# ML estimates for real and hypothetical materials (not simulated directly)

With ML-r2SCAN+U+rVV10, we obtain for monoclinic C<sub>2</sub>H<sub>8</sub>N<sub>2</sub>O<sub>7</sub>Cr<sub>2</sub>Zn<sub>2</sub> (P2<sub>1</sub>, monoclinic) a Debye velocity of 2.72 km s⁻¹.

Calculations on orthorhombic Sc<sub>3</sub>Mg<sub>2</sub>In<sub>3</sub> (Immm, orthorhombic) with ML-DFT (r2SCAN) yield a Debye velocity of 2.98 km s⁻¹.

With ML-DFT (r2SCAN), we obtain for rhombohedral NbFe<sub>2</sub>Sc<sub>2</sub> (R-3m, rhombohedral) a Debye velocity of 2.95 km s⁻¹.

With ML-r2SCAN+rVV10, we obtain for monoclinic Ag<sub>2</sub>TlGeTe<sub>3</sub>S (Cm, monoclinic) a Debye velocity of 1.44 km s⁻¹.

With ML-DFT (r2SCAN), we obtain for orthorhombic Sr<sub>3</sub>Cu<sub>4</sub>Sb<sub>4</sub> (Fmm2, orthorhombic) a Debye velocity of 2.54 km s⁻¹.

Calculations on trigonal Co<sub>2</sub>ZnSn<sub>2</sub> (P-3m1, trigonal) with ML-DFT (r2SCAN) yield a Debye velocity of 2.96 km s⁻¹.

With ML-DFT (r2SCAN), we obtain for orthorhombic BaLaIn<sub>3</sub>Cu (Pmmn, orthorhombic) a Debye velocity of 2.20 km s⁻¹.

Calculations on HfMo3Al8 (P3m1) with ML-DFT (r2SCAN) yield a Debye velocity of 4.69 km s⁻¹.

With ML-DFT (r2SCAN), we obtain for tetragonal FePd<sub>7</sub> (I4/mmm, tetragonal) a Debye velocity of 2.69 km s⁻¹.

With ML-DFT (r2SCAN), we obtain for triclinic LaMgZnNbN<sub>4</sub> (P1, triclinic) a Debye velocity of 3.26 km s⁻¹.

Calculations on orthorhombic Cu<sub>2</sub>CdGeSe<sub>2</sub>S<sub>2</sub> (Fmm2, orthorhombic) with ML-DFT (r2SCAN) yield a Debye velocity of 2.55 km s⁻¹.

With ML-r2SCAN+rVV10, we obtain for P2CrS6 (C2/m) a Debye velocity of 2.60 km s⁻¹.

Calculations on tetragonal Ba<sub>2</sub>Cr<sub>8</sub>FeAg<sub>2</sub>Ge<sub>6</sub> (P4/mmm, tetragonal) with ML-DFT (r2SCAN) yield a Debye velocity of 2.74 km s⁻¹.

With ML-DFT (r2SCAN), we obtain for hexagonal CaZr<sub>3</sub>Ge<sub>2</sub> (P6/mmm, hexagonal) a Debye velocity of 3.37 km s⁻¹.

With ML-r2SCAN+U, we obtain for triclinic FeCr<sub>2</sub>Hf<sub>3</sub>(PO<sub>4</sub>)<sub>6</sub> (P1, triclinic) a Debye velocity of 3.48 km s⁻¹.

Calculations on orthorhombic Sc<sub>4</sub>ZrC<sub>2</sub>S (Pmmm, orthorhombic) with ML-DFT (r2SCAN) yield a Debye velocity of 4.79 km s⁻¹.

Calculations on Pd5AlSb (P4/mmm) with ML-DFT (r2SCAN) yield a Debye velocity of 2.77 km s⁻¹.

Calculations on Sb4Au4Si (I4/mmm) with ML-DFT (r2SCAN) yield a Debye velocity of 1.53 km s⁻¹.

With ML-DFT (r2SCAN), we obtain for trigonal CaSiV<sub>2</sub>O<sub>8</sub> (P-3m1, trigonal) a Debye velocity of 4.30 km s⁻¹.

Calculations on Mo3Al2 (P4/mbm) with ML-DFT (r2SCAN) yield a Debye velocity of 4.26 km s⁻¹.

Calculations on cubic NiPdAuZn (F-43m, cubic) with ML-DFT (r2SCAN) yield a Debye velocity of 1.99 km s⁻¹.

With ML-DFT (r2SCAN), we obtain for orthorhombic Ac<sub>8</sub>La<sub>4</sub>Co<sub>3</sub>Cu<sub>3</sub>Ni<sub>6</sub> (Pmm2, orthorhombic) a Debye velocity of 1.58 km s⁻¹.

Calculations on monoclinic TlAlSe<sub>3</sub> (Cc, monoclinic) with ML-DFT (r2SCAN) yield a Debye velocity of 1.54 km s⁻¹.

Calculations on Nb4PtCu (Cmmm) with ML-DFT (r2SCAN) yield a Debye velocity of 2.79 km s⁻¹.

With ML-DFT (r2SCAN), we obtain for triclinic Ca<sub>3</sub>MoO<sub>5</sub> (P1, triclinic) a Debye velocity of 4.28 km s⁻¹.

With ML-DFT (r2SCAN), we obtain for tetragonal Zn<sub>2</sub>In<sub>4</sub>Sb<sub>3</sub>PPt<sub>6</sub> (I4/mmm, tetragonal) a Debye velocity of 1.97 km s⁻¹.

Calculations on hexagonal Sr<sub>2</sub>CuAl<sub>4</sub>Si<sub>2</sub> (P-6m2, hexagonal) with ML-DFT (r2SCAN) yield a Debye velocity of 3.93 km s⁻¹.

Calculations on orthorhombic Ti<sub>4</sub>Pd<sub>3</sub>Cu<sub>4</sub> (Immm, orthorhombic) with ML-DFT (r2SCAN) yield a Debye velocity of 2.92 km s⁻¹.

With ML-DFT (r2SCAN), we obtain for KPaOS2 (P4/mmm) a Debye velocity of 2.91 km s⁻¹.

With ML-r2SCAN+rVV10, we obtain for TlSb2Se4 (P-1) a Debye velocity of 1.43 km s⁻¹.

With ML-r2SCAN+rVV10, we obtain for orthorhombic Sc<sub>3</sub>As<sub>2</sub>S (Immm, orthorhombic) a Debye velocity of 4.28 km s⁻¹.

With ML-DFT (r2SCAN), we obtain for rhombohedral Pd<sub>4</sub>Rh<sub>3</sub>Ag (R-3m, rhombohedral) a Debye velocity of 2.72 km s⁻¹.